The following values are all machine-learning estimates of the named functional's results, rather than calculations or measurements. Some random noise has been added.

Modelling In(101) in contact with SiC(11-20) (4H structure) across an interface containing 4.7e14 C atoms per square centimetre (remark: not checked against measurements) with ML-predicted r2SCAN, one finds that the interfacial work of separation (both surfaces relaxed, impurity retained by the one that binds it more strongly) is about 1.24 J/m².
Estimated pairwise binding energy for substitutional As on the O site next to the F_O substitutional defect in crystalline InGaZnO4, with Ga and Zn ordered in rows (remark: all defects neutral) (ML-predicted HSE06): 1.45 eV.
In the ML-predicted r2SCAN description of Os(0001) on PtCoO2(01-12) (delafossite structure) with F at a dose of 5.8e14 cm^-2 where the two meet (remark: not checked against measurements), the film-substrate work of separation (including relaxation, with the impurity remaining on the surface where it is more stable) is about 1.04 J/m².
The defect binding energy (pair and separate parts all uncharged, positive means bound) that ML-predicted HSE06 assigns to the N vacancy paired with substitutional W on the Ga site at nearest-neighbour distance in wurtzite GaN is about 0.81 eV.
ML-predicted r2SCAN | a single vanadium interstitial at the buried interface of SrGe-covered Si(110) (remark: an idealized interface) | interfacial segregation energy | about -1.5 eV
Turning to a film of Au(001) on In2O3(110) (bixbyite structure) with 5.5 atoms of Si per square nanometre at the interface (remark: this method failed a lab check: a work of adhesion's change between two substrates), the ML-predicted r2SCAN+rVV10 work of separation (relaxed, with the impurity staying on whichever surface gives the lower energy) amounts to 1.80 J/m².
The entry for the Hf_i defect held at the vacancy-dopant cluster C2V in silicon records the ML-predicted HSE06 incremental binding energy (separate cluster and interstitial minus the combined complex, all neutral) as about 5.4 eV.
When the Fe_i defect attached to the dopant-decorated vacancy Se2V in germanium (remark: all defects neutral) is treated with ML-predicted HSE06, the interstitial-to-cluster binding energy is 2.8 eV.
Density functional theory with ML-predicted HSE06 puts the binding energy (cost of moving the two defects far apart, all species neutral) for a defect pair in wurtzite BeO with Ni on the Be sublattice next to a single N interstitial at about 6.2 eV.
Here the binding energy of the added interstitial for an interstitial C atom held at a complex of one vacancy and two Sn on adjoining lattice sites in Ge (remark: all defects neutral) is given by ML-predicted HSE06 as about 4.61 eV.
Entry for an extra Mo atom between lattice sites at the interface that Si(001) forms with V2H (remark: an idealized interface): ML-predicted r2SCAN bulk-to-interface segregation energy = -2.3 eV.
This section concerns substitutional Ba on the Ge site and the Cu_Si substitutional defect on neighbouring sites in SiGe, ordered as zinc blende (the real alloy is random), whose binding energy (energy released when two neutral defects form a neutral pair) in ML-predicted HSE06 is about 1.7 eV.
The ML-predicted HSE06 number for the neutral binding energy (referenced to the two isolated neutral defects, positive if pairing is favoured) of C at a site normally held by Cu adjacent to the V_Cu defect in cuprite Cu2O is 1.91 eV.
ML-predicted HSE06 | an interstitial O atom added to the dopant-decorated vacancy Al4V in Si | trap binding energy (last interstitial only, all species neutral, positive if trapped) | 3.6 eV
Property: segregation energy (minimum dopant energy over interface sites minus its energy within the semiconductor); system: the Ga_Si substitutional defect at the SiGe(110) face beneath a layer of Mg (hcp) (remark: an idealized interface); ML-predicted r2SCAN value: -0.5 eV.
Entry for substitutional Al at the interface of Zr5Ge3 on Si(110) (remark: an idealized interface): ML-predicted r2SCAN segregation energy (final minus initial energy as the dopant leaves the semiconductor interior for the best interface site) = -1.0 eV.
